{"compound": "Al2Ga2GeTe4", "space_group": "P-4", "method": "ML-r2SCAN+rVV10", "estimated bandgap energy [eV]": 1.40}